In0.625Al0.375As0.9375Sb0.0625/In0.9375Ga0.0625P on InP(001) by ML-HSE06 with spin–orbit coupling (remark: this method failed a lab check) → conduction-band offset (In₀.₉₃₇₅Ga₀.₀₆₂₅P minus In₀.₆₂₅Al₀.₃₇₅As₀.₉₃₇₅Sb₀.₀₆₂₅) -0.02 eV
La2Hf2Cu3O11 (P-3c1) by ML-hybrid DFT (HSE06) → predicted energy gap 0.07 eV
Immm Na2PtO2(001) on Pnma YScO3(001) by ML-r2SCAN+rVV10 (remark: this method failed a lab check) → work of separation W_sep 1.02 J m⁻²
LiAuPdSb (F4̄3m) by ML-r2SCAN+rVV10 → B0 105 GPa
monolayer Bi2Se3 on Pd(100) by ML-r2SCAN+rVV10 → unrelaxed W_sep 2.35 J m⁻²
SrMn2As2 (P-3m1) by ML-DFT (r2SCAN) → high-frequency dielectric constant 9.4
Hf₂TaTi₃N₂O₃ (Imm2) by ML-DFT (r2SCAN) → room-temperature resistivity 39.9 uOhm cm
SrHfₓSn₁₋ₓO₃ (x = 0.75)/LaAlₓSc₁₋ₓO₃ (x = 0.25) heterojunction (substrate: BaHf₀.₂₅Ti₀.₇₅O₃(001)) by an ML model of a dielectric-dependent hybrid with spin–orbit coupling (remark: this method failed a lab check) → valence-band offset (SrHf₀.₇₅Sn₀.₂₅O₃ minus LaAl₀.₂₅Sc₀.₇₅O₃) -0.65 eV